Output of a DFT surrogate:

Calculations on LaCo<sub>2</sub>B<sub>2</sub>C [I4/mmm] with ML-r²SCAN yield a formation enthalpy of -0.3 eV per atom.